monoclinic NaO5SnTa (C2/c) was studied in ML-r2SCAN, where its Debye temperature of the mean phonon frequency equals 668 K. monoclinic Ca2La3Pt2 (C2/m) was studied in ML-r2SCAN, where its hydrostatic bulk modulus equals 35 GPa.